At the ML-r2SCAN+rVV10 with HSE06 band edges level, MgO(100) on an InF3(11-20) substrate shows a conduction band lineup (MgO measured from InF3) of 3.87 eV.
According to ML-r2SCAN, Cu2AlF6 (P6_3/mmc) has a phonon free energy at 298 K of 17 meV per atom.
According to ML-r2SCAN, Ca8Fe3C8 (C2/m) has a spin polarization of the current of 10 %.
At the ML-r2SCAN level, Ca4In3Si (Pmm2) shows a density of states at the Fermi level of 0.394 per eV per atom.